Surrogate-model predictions for possibly hypothetical materials (not simulated directly).

At the ML-DFT-r2SCAN level, BeLu on an a-Al2O3 substrate (remark: a learned potential made the glass; this method failed a lab check) shows a WF_eff of 3.40 eV.

According to ML-r2SCAN+rVV10, NaAgIn2S4 (I-4) has an effective mass of holes of 1.29 mₑ.

According to ML-r2SCAN with HSE06's shift, non-crystalline Si0.55Al0.45OxNy (N/(N+O) = 0.39) (remark: a learned potential made the glass; this method failed a lab check) has an estimated optical band gap (Tauc) of 5.27 eV.

At the ML-r2SCAN with HSE06's shift level, amorphous Ge26Sb40Se34 (remark: a learned potential made the glass; this method failed a lab check) shows an estimated optical band gap (Tauc) of 0.43 eV.

At the ML-r2SCAN+rVV10 level, BaY6ThON7 (P4/mmm) shows an estimated band gap of 0.00 eV.

At the ML-r2SCAN with HSE06 band edges level, Ta3Au on AlGaSb2(110) (remark: this method failed a lab check) shows a Schottky barrier height for electrons of 0.39 eV.

At the ML-DFT-r2SCAN level, monoclinic TiTa3S2 (titanium tantalum sulfide) (Pm) shows an estimated band gap of 0.00 eV.

At the ML-r2SCAN on a learned potential's paths level, Si migration by the interstitial mechanism in TaSi2 (Fddd) (path: the easiest) shows a migration energy barrier of 0.38 eV.

At the ML model of a learned potential level, non-crystalline La0.53Si0.35Ta0.12O1.795 shows a density ρ of 5.37 g/cm³.

According to an ML model of a learned potential, amorphous Y41As33Al18Ti8 oxide has a density ρ of 4.34 g/cm³.

At the ML-r2SCAN+rVV10 level, Na3Ba2GaAs2S2 (P-6) shows an estimated band gap of 1.22 eV.

At the ML-r2SCAN+rVV10 level, a film of Fm-3m Cu(110) on P-43m Cu3VS4(100) (remark: this method failed a lab check) shows an interfacial work of separation of 1.41 J/m2.

At the ML-DFT-r2SCAN level, orthorhombic Ti5InSb3 (titanium indium antimonide) (Pnma) shows a bulk modulus K of 104 GPa.

At the ML-r2SCAN+rVV10 level, triclinic H32 N16 O4 (P-1) shows a formation enthalpy of -0.38 eV atom⁻¹.

According to ML-r2SCAN+U, orthorhombic Ba6Cr5Fe3O18 (barium chromium iron oxide) (Pnna) has an effective mass of electrons of 19.1 mₑ.

According to ML-r2SCAN+rVV10 with HSE06 band edges, Ni(100)/1L PtS2 (remark: this method failed a lab check) has a Schottky barrier height for electrons of 1.25 eV.

According to ML-DFT-HSE06, monoclinic Ni1 O12 P4 Zn1 (C2/c) has a high-frequency relative permittivity of 2.66.

According to ML-DFT-r2SCAN, Pd12Mn6In (R-3) has a plasma energy of 3.12 eV.

At the ML-r2SCAN+rVV10 level, orthorhombic La3HfSe6 (lanthanum hafnium selenide) (Pnnm) shows an estimated band gap of 0.00 eV.

According to ML-r2SCAN+rVV10, CaBi30TcSe40O8 (P1) has an estimated band gap of 0.69 eV.

According to ML-DFT-r2SCAN, tetragonal Bi1 Cu1 Mn1 P6 Sr1 (P4/nmm) has a formation enthalpy of -0.33 eV atom⁻¹.

At the ML-DD-RSH-CAM level, Te vacancy in MgZnTeS (R3m) (remark: further charges may be stable) shows an acceptor ionization energy (-1/0) of 2.30 eV.

At the ML-r2SCAN+rVV10 level, P6322 BaAl2O4(0001) on Pnnm RuP2(010), fit 2 (remark: this method failed a lab check) shows an interfacial work of separation of 0.98 J/m2.

At the ML-RPBE level, the monoclinic Ag2 Cd1 Se2 Sn1 Te2(320) surface (P2/m) shows a RPBE ΔE_ads(*H) of 0.17 eV.

According to ML-DFT-HSE06, non-crystalline Si0.45Al0.43Ti0.12O1.785 (remark: a learned potential made the glass) has an estimated band gap E_g including band-tail states of 4.46 eV.

At the ML-DFT-r2SCAN level, amorphous Hf59Ca16La14Si11 oxynitride with 49% N (remark: a learned potential made the glass) shows a static relative permittivity ε_r of 20.7.

At the ML-DFT-r2SCAN level, the (21-1) surface of monoclinic Ho2IrGe (holmium iridium germanide) (P2_1/m) shows an electron work function of 3.71 eV.

At the ML-r2SCAN+rVV10 level, orthorhombic Y3Bi5Cu2S10 (yttrium bismuth copper sulfide) (Pnnm) shows an effective mass of electrons of 0.39 mₑ.

According to ML-DFT-PBEsol, the (20-21) surface of hexagonal GaZr3N2 (gallium zirconium nitride) (P6_3/mmc) has a surface energy σ of 1.84 J/m2.

At the ML-DFT-r2SCAN level, orthorhombic Cu7 Li1 O16 P4 (Pbcn) shows a bulk modulus K of 93 GPa.

According to ML-r2SCAN+rVV10, Cd5Se4S (P3m1) has an estimated band gap of 1.04 eV.

At the ML-r2SCAN, averaged at 300 K, over all directions level, tetragonal Ca4MgO5 (calcium magnesium oxide) (I4/m) shows a direction-averaged hole mass of 1.81 mₑ.